Calculated results with some random noise added

β-Ga2O3, S on O's site next to Sn on Ga's site by approximate HSE06 → binding energy associated with S_O(0) + Sn_Ga(+1) → S_O–Sn_Ga(+1) -0.18 eV
α-quartz SiO2, S_O-Na_i pair by approximate HSE06 → binding energy (positive if they attract) (S_O(0) + Na_i(0) → S_O–Na_i(0)) 0.41 eV
zinc-blende GaP, Cr(i)^+1, unpaired electrons: 5 by approximate r2SCAN → migration barrier (in all three dimensions) 0.35 eV
diamond cubic Si [Fd-3m], H_i defect adjacent to a vacancy on the Si sublattice by approximate HSE06 → binding energy for v_Si(-1) + H_i(+1) → v_Si–H_i(0) 2.16 eV